Machine-learning estimates for real and hypothetical materials

Calculations on Bi6Ag3As [I4/mmm] with ML-DFT-HSE06 yield a predicted band gap of 0.00 eV.

Calculations on Ga4Zn3Ge4Te4As3 [P-3] with ML-DFT-HSE06 yield a predicted band gap of 0.63 eV.

With ML-DFT-HSE06, we obtain for C18H20Cl6O2Si2 [P-1] a predicted band gap of 3.95 eV.

With ML-DFT-HSE06, we obtain for La4Sn2B2Pt9Au3 [P-42m] a predicted band gap of 0.00 eV.

With ML-DFT-HSE06, we obtain for Hf3Te2S [C2/m] a predicted band gap of 0.00 eV.

With ML-DFT-HSE06, we obtain for C8H7NO3S [P21/m] a predicted band gap of 4.09 eV.

Calculations on La2PNSe4 [Cmme] with ML-DFT-HSE06 yield a predicted band gap of 1.47 eV.

Calculations on Ni2SrO3 [Cmmm] with ML-GW (G₀W₀@r2SCAN) yield a predicted band gap of 2.21 eV.

Calculations on Cs3Be2MnBr9 [P-3m1] with ML-DFT-HSE06 yield a predicted band gap of 4.60 eV.

With ML-DFT-HSE06, we obtain for BiSrKCl6 [P-31c] a predicted band gap of 5.27 eV.

With ML-DFT-HSE06, we obtain for Mg5Zn5O8F4 [Cm] a predicted band gap of 3.84 eV.

With ML-DFT-HSE06, we obtain for CaGdLuIrSeO9 [P21/c] a predicted band gap of 1.58 eV.

With ML-DFT-HSE06, we obtain for MoNbGaO7 [P21/c] a predicted band gap of 3.67 eV.

With ML-DFT-HSE06, we obtain for CrMg2PO6 [P21/m] a predicted band gap of 4.09 eV.

With ML-PBE0, we obtain for AcBa3H8 [Pm-3m] a predicted band gap of 0.09 eV.

With ML-DFT-HSE06, we obtain for CaSi4O9 [P-6c2] a predicted band gap of 6.39 eV.

With ML-HSEsol, we obtain for In15PbSe8S16 [Pm] a predicted band gap of 1.31 eV.

With ML-DD-r2SCANH with spin-orbit coupling, we obtain for AlBe2LiO4 [R-3m] a predicted band gap of 10.57 eV.

With ML-DFT-HSE06, we obtain for Sc2EuTe4 [P2/m] a predicted band gap of 0.50 eV.

With ML-HSEsol, we obtain for Hg2In6Zn7S15O3 [C2/c] a predicted band gap of 1.94 eV.

With ML-G0W0 with spin-orbit coupling, we obtain for Al2MgTe4 [Aem2] a predicted band gap of 2.49 eV.

With ML-DFT-HSE06, we obtain for Ca3(SeO3)2Cl2 [C2] a predicted band gap of 5.75 eV.

With ML-G0W0 with spin-orbit coupling, we obtain for La2Th2O7 [R-3m] a predicted band gap of 5.89 eV.

With ML-DFT-HSE06, we obtain for Ce4La2O11 [P21/c] a predicted band gap of 3.64 eV.

With ML-DFT-HSE06, we obtain for ordered Hg0.15Zn0.85O [Pmm2] a predicted band gap of 1.37 eV.

With ML-DFT-HSE06, we obtain for TaRb2CsCl8 [P-1] a predicted band gap of 3.31 eV.

With ML-DFT-HSE06, we obtain for BaSrCuH4F [Ama2] a predicted band gap of 3.01 eV.

Calculations on Cd4Te3O [I-42m] with ML-DD-r2SCANH with spin-orbit coupling yield a predicted band gap of 0.92 eV.

Calculations on Nd6Tl2As4Ru2Pt3O28 [P1] with ML-DFT-HSE06 (remark: 4f levels left out) yield a predicted band gap of 1.81 eV.

With ML-DFT-HSE06, we obtain for Na5NSb2 [P21] a predicted band gap of 0.79 eV.

With ML-DFT-HSE06, we obtain for ZnGa6SnAs8 [F-43m] a predicted band gap of 0.88 eV.

With ML-DFT-HSE06, we obtain for Na3BiCo2O6 [P-1] a predicted band gap of 2.54 eV.